Li2Mn18Al9V11 (Pm) was studied in ML-DFT (r2SCAN), where its cohesive energy (E_coh) equals 3.81 eV/atom.

Within ML-r2SCAN+rVV10, triclinic C12H12AgIn3O5 (P-1) is found to have a cohesive energy (E_coh) of 4.84 eV/atom.

Within ML-DFT (r2SCAN), tetragonal Zr2Zn2Sn (I41/amd) is found to have a cohesive energy (E_coh) of 3.90 eV/atom.

Within ML-r2SCAN+rVV10, monoclinic KNa3Ba2O4 (P21/m) is found to have a cohesive energy (E_coh) of 3.97 eV/atom.

Within ML-DFT (r2SCAN), tetragonal Hf2Ta2Cr6Co5C5 (I4/m) is found to have a cohesive energy (E_coh) of 5.82 eV/atom.

Within ML-DFT (r2SCAN), trigonal CrHg8P15 (P3m1) is found to have a cohesive energy (E_coh) of 2.30 eV/atom.

Within ML-DFT (r2SCAN), tetragonal LiBa2BiH4O2 (P4/mmm) is found to have a cohesive energy (E_coh) of 3.47 eV/atom.

B12H20Cl2O6 (P-1) was studied in ML-r2SCAN+rVV10, where its cohesive energy (E_coh) equals 4.27 eV/atom.

orthorhombic Pd3Pt2Zn2Cd4 (Cmmm) was studied in ML-DFT (r2SCAN), where its cohesive energy (E_coh) equals 3.23 eV/atom.

Ca2AgC (C2) was studied in ML-DFT (r2SCAN), where its cohesive energy (E_coh) equals 3.87 eV/atom.

monoclinic Zn2TiO4 (C2/m) was studied in ML-DFT (r2SCAN), where its cohesive energy (E_coh) equals 5.00 eV/atom.

Within ML-DFT (r2SCAN), rhombohedral Hf12TiN7 (R-3) is found to have a cohesive energy (E_coh) of 7.05 eV/atom.

tetragonal Ac2Ca2O3Se2 (I4/mmm) was studied in ML-DFT (r2SCAN), where its cohesive energy (E_coh) equals 5.85 eV/atom.

triclinic LiAgHgI4 (P-1) was studied in ML-DFT (r2SCAN), where its cohesive energy (E_coh) equals 2.02 eV/atom.

hexagonal CaRhPt4 (P-6m2) was studied in ML-DFT (r2SCAN), where its cohesive energy (E_coh) equals 5.59 eV/atom.

BaLa6Ge4N8 (Fmm2) was studied in ML-r2SCAN+rVV10, where its cohesive energy (E_coh) equals 5.55 eV/atom.

Within ML-DFT (r2SCAN), trigonal SrCaZnSn (P3m1) is found to have a cohesive energy (E_coh) of 2.67 eV/atom.

Within ML-DFT (r2SCAN), rhombohedral Sc6Ta6MnGa6 (R-3m) is found to have a cohesive energy (E_coh) of 5.19 eV/atom.

orthorhombic AgGeGaTe3 (C2221) was studied in ML-r2SCAN+rVV10, where its cohesive energy (E_coh) equals 3.12 eV/atom.

Within ML-DFT (r2SCAN), trigonal Si3BN5 (P3) is found to have a cohesive energy (E_coh) of 6.13 eV/atom.

orthorhombic YTi16Ga3N23 (Cmcm) was studied in ML-DFT (r2SCAN), where its cohesive energy (E_coh) equals 6.20 eV/atom.

Within ML-DFT (r2SCAN), YMg4Ta4Ir (R-3m) is found to have a cohesive energy (E_coh) of 5.07 eV/atom.

orthorhombic Co2NiSn (Fmmm) was studied in ML-DFT (r2SCAN), where its cohesive energy (E_coh) equals 4.27 eV/atom.

trigonal Be3CoPo4 (P3m1) was studied in ML-r2SCAN+rVV10, where its cohesive energy (E_coh) equals 3.29 eV/atom.

Within ML-DFT (r2SCAN), monoclinic Al7H2O7F5 (C2/m) is found to have a cohesive energy (E_coh) of 5.72 eV/atom.

Within ML-r2SCAN+rVV10, triclinic Al6P4Se11 (P1) is found to have a cohesive energy (E_coh) of 3.84 eV/atom.

Within ML-r2SCAN+rVV10, triclinic C15H5InAt2Cl4F2N2O (P-1) is found to have a cohesive energy (E_coh) of 5.07 eV/atom.

Within ML-r2SCAN+rVV10, SrAuSbTe3 (P21/m) is found to have a cohesive energy (E_coh) of 3.34 eV/atom.

Within ML-DFT (r2SCAN), Sc3Mn2CuGe3 (R3) is found to have a cohesive energy (E_coh) of 4.37 eV/atom.

monoclinic GePo2O6 (P21/c) was studied in ML-DFT (r2SCAN), where its cohesive energy (E_coh) equals 4.10 eV/atom.

Within ML-DFT (r2SCAN), tetragonal Te2PdPt9 (P4/mmm) is found to have a cohesive energy (E_coh) of 5.01 eV/atom.

orthorhombic TlMg2TaN4 (Fmm2) was studied in ML-DFT (r2SCAN), where its cohesive energy (E_coh) equals 4.74 eV/atom.